# Properties predicted by machine learning for known or invented materials

Calculations on ScY2K3Se6 (space group #12) with ML-r2SCAN+rVV10 yield a hole mass of 0.68 m_e.
Calculations on AgCu2VO4 (space group C2/c) with ML-r2SCAN meta-GGA yield a hole mass of 2.49 m_e.
Calculations on Ta2Tl4S11 (space group #2) with ML-r2SCAN+rVV10 yield a hole mass of 2.37 m_e.
With ML-r2SCAN+U, we obtain for AlInNiBr6 (space group #2) a hole mass of 2.10 m_e.
With ML-r2SCAN+rVV10, we obtain for C17H19MnO2 (space group #2) a hole mass of 28.0 m_e.
Calculations on Nb3LiNa6Rb2O12 (space group #13) with ML-r2SCAN meta-GGA yield a hole mass of 7.3 m_e.
Calculations on TiTa2O7 (space group Aem2) with ML-r2SCAN+rVV10 yield a hole mass of 2.56 m_e.
Calculations on La2Bi2O7 (space group C2/c) with ML-r2SCAN meta-GGA yield a hole mass of 2.99 m_e.